Neural-network predictions for possibly hypothetical materials:

According to ML-hybrid DFT (HSE06), LiF₂ in Pnnm, no. 58 has an estimated energy band gap of 4.18 eV.
At the ML-hybrid DFT (HSE06) level, Ni₆LiNa₃Se₈ in P1̄, no. 2 shows an estimated energy band gap of 1.35 eV.
According to ML-hybrid DFT (HSE06), CaNa₃Rb₃Br₈ in R3̄m, no. 166 has an estimated energy band gap of 5.49 eV.
At the ML-DD-RSH-CAM with spin-orbit coupling level, RuVSb in F4̄3m, no. 216 shows an estimated energy band gap of 0.65 eV.
At the ML-GW (G₀W₀@r2SCAN) level, Be₄SiSn₃As₄P₄ in Pbam, no. 55 shows an estimated energy band gap of 1.43 eV.
At the ML-hybrid DFT (HSE06) level, HgCuFrSiS₄ in I2₁2₁2₁, no. 24 shows an estimated energy band gap of 2.39 eV.
According to ML-hybrid DFT (HSE06), Ga₆GeAs₄TeSe₄ in P1, no. 1 has an estimated energy band gap of 1.41 eV.
According to ML-hybrid DFT (HSE06), Ba13C5As2 in P4/mmm has an estimated energy band gap of 0.00 eV.
At the ML-hybrid DFT (HSE06) level, MnRhS3 in P21/m shows an estimated energy band gap of 0.25 eV.
According to ML-hybrid DFT (HSE06), MoHfAs₄ in Cm, no. 8 has an estimated energy band gap of 0.00 eV.
At the ML-hybrid DFT (HSE06) level, Ba2Pt4Zn3 in Cmce shows an estimated energy band gap of 0.00 eV.
According to ML-hybrid DFT (HSE06), ZrO₃ in P6₃/mcm, no. 193 has an estimated energy band gap of 3.54 eV.
According to ML-hybrid DFT (HSE06), Se15H12ClNO5 in P-1 has an estimated energy band gap of 2.41 eV.
At the ML-G0W0 with spin-orbit coupling level, Ba2InPaO6 in P21/c shows an estimated energy band gap of 5.83 eV.
According to ML-hybrid DFT (HSE06), K₂Na₄O₃ in C2/m, no. 12 has an estimated energy band gap of 2.83 eV.
According to ML-hybrid DFT (HSE06), PtCd₂K₃O₆ in C2/m, no. 12 has an estimated energy band gap of 0.06 eV.
According to ML-hybrid DFT (HSE06), Nb₃Ca₄Se₁₂ in Im3̄, no. 204 has an estimated energy band gap of 0.00 eV.
At the ML-hybrid DFT (HSE06) level, Y4Al4O11 in P1 shows an estimated energy band gap of 2.84 eV.
According to ML-hybrid DFT (HSE06), ZnV₃S₆O₂₄ in Imma, no. 74 has an estimated energy band gap of 2.10 eV.
At the ML-hybrid DFT (HSE06) level, LaAcAs2O8 in C2 shows an estimated energy band gap of 5.92 eV.
According to ML-hybrid DFT (HSE06), CuTb₃O₆ in P1̄, no. 2 (remark: 4f levels left out) has an estimated energy band gap of 2.18 eV.
According to ML-hybrid DFT (HSE06), Y4GaC2Bi in P-6m2 has an estimated energy band gap of 0.00 eV.
According to ML-hybrid DFT (HSE06), V₅La₄Si₄O₂₂ in C2/m, no. 12 has an estimated energy band gap of 0.95 eV.
At the ML-hybrid DFT (HSE06) level, HfCs₃LiPoS₃ in R3m, no. 160 shows an estimated energy band gap of 2.70 eV.